Learned estimates of DFT results for real and hypothetical materials (not calculations)

[ML-r2SCAN+rVV10 with HSE06 band edges] P6222 NbGe2(10-10) on P21/m Bi2In4S9(001) (remark: this method failed a lab check): Schottky barrier Φp = 1.80 eV
[ML-r2SCAN] Pd2As2O7 (C2/c, no. 15): C11 = 97 GPa
[ML-r2SCAN] Ca4SrSn3O12 (Im-3m, no. 229): mean imaginary part of the interband dielectric function from 800 to 2500 nm = 3.6
[ML-r2SCAN] KLaMnFe4Si4 (Amm2, no. 38): θD = 367 K
[ML-r2SCAN] Ba4AuPt3 (P4/mmm, no. 123): R at λ = 450 nm = 45.8 %
[ML-r2SCAN] FrTlGa2F8 (I-4, no. 82): in-plane (ab) hole effective mass = 6.6 m0
[ML-r2SCAN] PuTl7NiBi2 (Pnma, no. 62): imaginary permittivity ε″ at 633 nm = 25.7
[ML-r2SCAN] MgPt3O6 (Cmmm, no. 65): isochoric specific heat capacity (298 K) = 0.255 kJ/(kg K)
[ML-r2SCAN+U] Ba6Ta4MnFeO18 (P63mc), at 300 K: cutoff frequency for 90% of the phonon heat transport = 212 cm-1
[ML-r2SCAN and r2SCAN+rVV10] S3H5N5O3Zn (Cc, no. 9): birefringence = 0.160
[ML-r2SCAN] ordered Hf0.5Zr1.5Fe3Al (R3m, no. 160): minimum plasma frequency = 1.87 eV
[ML-r2SCAN+rVV10 with HSE06 band edges] ZnSe (100) [F-43m]/Cu2ZnSnSe4 (001) [I-4] heterostructure, lattice match 2: CBM of the film relative to the substrate = 1.15 eV
[ML-r2SCAN shifted to the HSE06 gap] FrKCrO4 (C2/c, no. 15): direct optical absorption coefficient α at λ = 589 nm = 0.0 per μm
[ML-r2SCAN+U shifted to the HSE06 gap] KNaFeSi4S10 (P1, no. 1): direct optical absorption onset E_onset at 1 μm⁻¹ = 3.24 eV
[ML-r2SCAN] Ti3Al2RuO11 (Pmm2): C33 = 429 GPa
[ML-r2SCAN] amorphous cobalt-nickel-hafnium (44 at.% Co, 37 at.% Ni and 19 at.% Hf) (remark: a learned potential made the glass): mean bond length = 2.608 Å
[ML-r2SCAN] Y3AgAl5 (P-62m, no. 189): R at λ = 633 nm = 55.6 %
[ML-r2SCAN] Al8Ga7Co7PS29 (C2): C66 = 36.4 GPa
[ML-r2SCAN] YSb2Al9 (R-3m): density of states at the Fermi level = 0.438 per eV per atom
[ML-r2SCAN] cubic Laves phase GdIr2: volume per atom = 18.1 Å³ per atom
[ML-r2SCAN+rVV10] ZrGe2 (010) [Cmcm]/Mg2Sn (110) [Fm-3m] interface, lattice match 2: interface dipole potential step ΔV = 0.03 eV
[ML-r2SCAN+rVV10] AuSb3 (Cmmm, no. 65): interband ε2 at 0.5 eV = 125
[ML-r2SCAN+rVV10] 1T-CrSe2 (remark: probably metallic, and in good metals electrons carry most of the heat): minimum lattice thermal conductivity κ_min = 0.549 W/(m K)
[ML-r2SCAN] ordered Mn2Sn0.5Ge0.5Se4 (Pnma, no. 62): volume per atom = 23.9 Å³ per atom